Estimated by a model fitted to DFT

Calculations on the orthorhombic aluminum tantalate (010)/tetragonal nickel fluoride (110) interface with surrogate r2SCAN+rVV10 yield a W$_{sep}$ of 0.7 J/m².

With surrogate r2SCAN+rVV10, we obtain for P21/m Nb2Se3(10-1) on P42/nmc HfO2(001) (remark: this method failed a lab check: work of separation) a W$_{sep}$ of 0.37 J/m².

Calculations on Cmcm Fe3Al2Si4(010) on Pa-3 PdAs2(110) with surrogate r2SCAN+rVV10 yield a W$_{sep}$ of 2.51 J/m².

With surrogate r2SCAN+rVV10, we obtain for the cubic strontium selenide (100)/rhombohedral gallium oxide (10$\bar{1}$1) interface a W$_{sep}$ of 1.43 J/m².

With surrogate r2SCAN+rVV10, we obtain for the cubic TaIr$_3$ (110)/cubic scandium trialuminide (111) interface a W$_{sep}$ of 4.77 J/m².

Calculations on the hexagonal Ta$_5$N$_6$ (0001)/CrSi2-type niobium digermanide (0001) interface with surrogate r2SCAN+rVV10 yield a W$_{sep}$ of 3.09 J/m².

Calculations on Li(110) on NiSi2(111) (fluorite structure) with surrogate r2SCAN+rVV10 (remark: this method has passed no lab check, and failed one on pairs that react) yield a W$_{sep}$ of 2.22 J/m².

With surrogate r2SCAN+rVV10, we obtain for the C49 hafnium digermanide (001)/monoclinic alumina (100) interface (remark: this method failed a lab check: work of separation) a W$_{sep}$ of 0.53 J/m².

With surrogate r2SCAN+rVV10, we obtain for Fm-3m ScS(100) on Fm-3m LiF(100) (remark: this method failed a lab check: work of separation) a W$_{sep}$ of 0.33 J/m².

Calculations on the hexagonal yttrium disilicide (10$\bar{1}$0)/orthorhombic SrN$_6$ (011) interface with surrogate r2SCAN+rVV10 (remark: this method failed a lab check: work of separation) yield a W$_{sep}$ of 0.41 J/m².

With surrogate r2SCAN+rVV10, we obtain for P63/mmc Zr(0001) on P6/mmm BaAg5(10-10) a W$_{sep}$ of 2.45 J/m².

With surrogate r2SCAN+rVV10, we obtain for the cubic CoGa (111)/L12 PaIr$_3$ (100) interface a W$_{sep}$ of 4.39 J/m².

With surrogate r2SCAN+rVV10, we obtain for Fd-3m TiW(111) [bcc (111)] on R-3m RbHoS2(0001) (remark: this method failed a lab check: work of separation) a W$_{sep}$ of 0.77 J/m².

Calculations on the hexagonal tantalum diboride (10$\bar{1}$1)/hexagonal dysprosium (10$\bar{1}$1) interface with surrogate r2SCAN+rVV10 yield a W$_{sep}$ of 3.22 J/m².

Calculations on the orthorhombic YGe (001)/cubic titanium carbide (100) interface with surrogate r2SCAN+rVV10 yield a W$_{sep}$ of 1.73 J/m².

Calculations on the interface between CuAu (101) and zirconia (111) (baddeleyite type) with surrogate r2SCAN+rVV10 (remark: this method failed a lab check: a work of adhesion's change between two substrates) yield a W$_{sep}$ of 0.89 J/m².

Calculations on R-3c LaCuO3(11-20) on F-43m SiGe(110) with surrogate r2SCAN+rVV10 (remark: this method failed a lab check: work of separation) yield a W$_{sep}$ of 3.64 J/m².

Calculations on the hexagonal zirconium (0001)/tetragonal cadmium tin arsenide (110) interface with surrogate r2SCAN+rVV10 (remark: this method failed a lab check: work of separation) yield a W$_{sep}$ of 2.6 J/m².

Calculations on the palmierite-type barium orthovanadate (01$\bar{1}$2)/orthorhombic Li$_2$PdO$_2$ (001) interface with surrogate r2SCAN+rVV10 yield a W$_{sep}$ of 0.84 J/m².

With surrogate r2SCAN+rVV10, we obtain for the tetragonal titanium hydride (101)/hexagonal YGa$_2$ (0001) interface a W$_{sep}$ of 1.97 J/m².

With surrogate r2SCAN+rVV10, we obtain for the cubic V$_3$Ge (100)/cubic neodymium monoselenide (100) interface a W$_{sep}$ of 1.98 J/m².

Calculations on I4/m Zr5Te4(110) on Pm-3m ScPd3(100) with surrogate r2SCAN+rVV10 yield a W$_{sep}$ of 2 J/m².

Calculations on the cubic ZrRh$_3$ (100)/cubic potassium chloride (100) interface with surrogate r2SCAN+rVV10 (remark: this method failed a lab check: work of separation) yield a W$_{sep}$ of 0.54 J/m².

Calculations on the Cu3Au-type NbIr$_3$ (100)/orthorhombic lanthanum scandate (001) interface with surrogate r2SCAN+rVV10 (remark: this method failed a lab check: work of separation) yield a W$_{sep}$ of 2.22 J/m².

With surrogate r2SCAN+rVV10, we obtain for Li(110) on ZrSi(111) (FeB structure) (remark: this method has passed no lab check, and failed one on pairs that react) a W$_{sep}$ of 1.89 J/m².

Calculations on the full-Heusler Co$_2$FeAl (100)/orthorhombic trinickel boride (001) interface with surrogate r2SCAN+rVV10 yield a W$_{sep}$ of 4.64 J/m².

Calculations on the body-centered cubic vanadium (100)/cubic V$_3$Sn (111) interface with surrogate r2SCAN+rVV10 yield a W$_{sep}$ of 4.49 J/m².

Calculations on the tetragonal tungsten disilicide (001)/orthorhombic BaPd (010) interface with surrogate r2SCAN+rVV10 yield a W$_{sep}$ of 1.74 J/m².

Calculations on the cubic cobalt monosilicide (111)/orthorhombic CaAg (010) interface with surrogate r2SCAN+rVV10 yield a W$_{sep}$ of 2.36 J/m².

Calculations on the interface between rhodium (111) and B-type pentoxide-type tantalum pentoxide (110) with surrogate r2SCAN+rVV10 (remark: this method failed a lab check: a work of adhesion's change between two substrates) yield a W$_{sep}$ of 1.4 J/m².

With surrogate r2SCAN+rVV10, we obtain for the cubic indium phosphide (110)/orthorhombic scandium aluminate (001) interface a W$_{sep}$ of 0.77 J/m².

With surrogate r2SCAN+rVV10, we obtain for the pyrite-type platinum diarsenide (110)/cubic barium stannate (110) interface a W$_{sep}$ of 1.54 J/m².